Machine-learning estimates for known or invented materials (not simulated directly)

ML-hybrid DFT (HSE06) run on dittmarite-type NH4CoPO4·H2O(010) surface, from the bulk band edges finished: E_vac − E_VBM = 5.96 eV
ML-hybrid DFT (HSE06) run on ZnAl4P4S in R3m, (11-20) surface, from the bulk band edges finished: E_vac − E_VBM = 6.15 eV
ML-hybrid DFT (HSE06) run on CrRaF4(110) surface in #140, from the bulk band edges finished: E_vac − E_VBM = 5.08 eV
ML-r2SCAN+U run on CdKF3(110) surface in #221, from the bulk band edges finished: E_vac − E_VBM = 7.66 eV